Estimates, from a fitted model

For each compound: ML-estimated band gap [eV]; ML-estimated Debye temperature [K]
Ag4RuS4, 0.87 184
CdFCH4O, 4.74 257
P0.99Mn0.01, 0.75 307
Sb2O2.3Se0.7, 2.21 233
Sr3AsP, 1.35 260
CdIn2Se2Te2, 1.41 172
B6LiGe, 2.28 945
La4Pt(CrS5)2, 1.01 299
Sb1.54Bi0.46S0.6Se2.4, 1.03 180
Y1.6Gd0.4Na0.3O2.92, 5.74 455
CePrSe3, 1.14 229
Dy3GaS5.7O0.3, 2.80 289
Zn0.19Mn2.81O4, 2.28 493
Ba2HfS2O2, 3.04 297
Pt0.7275Ru0.2425O2, 0.87 408
Ga1.7Cu0.07S2.93, 2.71 302
LaSbS4, 2.13 242
Gd2Ti2Se2O5, 1.17 347
Cu0.55O3SeZn0.45 (Pnma), 2.91 314
Co(BrO3)2, 3.73 246
In0.12TlGa5.88Te10, 1.07 175
SnGe2.95Si0.05Te4, 0.53 190
Sn0.71Mg0.29O2, 3.91 548
Ru0.25Ir0.75S1.96, 0.76 329
Ca3Fe4O9 (Cmm2), 2.03 497
ErB66, 0.92 1169
RbCd4P3 (P4/mmm), 1.09 214
Nb2Tl3CuO12, 2.17 313
CsTi0.2W1.8O6, 3.28 290
Ba2Ag0.9Pd0.1Ge3, 0.38 232
In0.06Al0.94N, 5.33 867
Sn2As1.98Ta0.02S5, 1.62 215